According to ML-r2SCAN+rVV10, amorphous Sn0.67La0.33O1.83 (remark: a learned potential made the glass) has a ρ of 6.40 g/cm3.

At the ML-DFT-r2SCAN level, amorphous Sn0.55Si0.34Al0.11O1.94 (remark: a learned potential made the glass) shows a low-frequency dielectric constant of 9.7.

According to ML-DFT-r2SCAN, a neutral vacancy on the Pt sublattice in aluminum platinum germanide Al2PtGe in P63/mmc, No. 194 (under platinum-rich conditions) has a ΔE_f of 3.38 eV.

According to ML-DFT-r2SCAN, MgSbB4 in P6/mmm, No. 191 has a compression modulus of 137 GPa.